Machine-learning estimates, not calculations

surrogate r²SCAN+rVV10 run on hexagonal Ta2AlC(0001) deposited on trigonal SrGeTeO6(11-20) (remark: this method failed a lab check: work of separation) finished: work of interfacial separation = 4.86 J/m^2
surrogate r²SCAN+rVV10 run on Fm-3m LaSb(100) on P4/mmm CuAu(110) finished: work of interfacial separation = 1.74 J/m^2
surrogate r²SCAN+rVV10 run on cubic ZnSe(111)A deposited on cubic Na2S(111) finished: work of interfacial separation = 0.55 J/m^2
surrogate r²SCAN+rVV10 run on film of W(110) on Ti-ended PbTiO3(100) (remark: this method failed a lab check: a work of adhesion's change between two substrates) finished: work of separation (WoS) = 2.44 J/m^2
surrogate r²SCAN+rVV10 run on cubic LuRh2(100) deposited on monoclinic CuAl(001) finished: work of interfacial separation = 3.72 J/m^2
surrogate r²SCAN+rVV10 run on trigonal BaMg2As2(0001) deposited on hexagonal MoTe2(0001) finished: work of interfacial separation = 0.38 J/m^2
surrogate r²SCAN+rVV10 run on monoclinic MoO2(100) deposited on trigonal Ti2O(0001) finished: work of interfacial separation = 4.82 J/m^2
surrogate r²SCAN+rVV10 run on P4/mbm Nb3Si2(100) on P42/mmc PtS(101) (remark: this method failed a lab check: work of separation) finished: work of interfacial separation = 3.57 J/m^2